Machine-learning estimates for real and hypothetical materials (not first-principles results).

Crystal  Space group  System  Theory  IP [eV]
(20-1)-oriented K2Si3H4C12N3O14 surface  P-1, No. 2  from the bulk band edges  ML-r²SCAN  6.2
(201)-oriented C11H13BrO surface  P2_1, No. 4  from the bulk band edges  ML-HSE06  6.1